Output of a DFT surrogate for known or invented materials (not first-principles results).

## Sb₂SeS₂ in Pnma, #62
ML-r2SCAN results
ΔHf: -0.24 eV per atom

## Li₅Cd₄SnSb₃ in P4̄2m, #111
ML-r2SCAN results
mean κ_lat at 300 K with no phonon–isotope scattering (r2SCAN phonon BTE): 1.64 W m-1 K-1